Machine-learning estimates, not calculations

When CaTiO3(100) with an Al(110) overlayer is calculated with ML-estimated r2SCAN+rVV10 (remark: this method failed a lab check: work of separation), the work of separation is 1.5 J m-2.
When Cu3Al(100) with a NiSi2(111) overlayer is calculated with ML-estimated r2SCAN+rVV10, the work of separation is 2.5 J m-2.
When MnF2(100) with a SiO2(101) [P41212] overlayer is calculated with ML-estimated r2SCAN+rVV10, the work of separation is 1.8 J m-2.
When R-3m Sb(0001) on I4/mcm Ir3Si(001) is calculated with ML-estimated r2SCAN+rVV10, the work of separation is 2.5 J m-2.